Calculated results with some random noise added

bixbyite Y2O3, N atom occupying an O site
functional: approximate HSE06
E_C − ε(0/-1): 3.09 eV